Estimates for ideal, clean interfaces

ML-predicted r²SCAN+rVV10 run on Fd-3m MgCu₂(100) on a P6₃/mmc Ti₂InN(0001) substrate finished: work of separation = 3.45 J/m²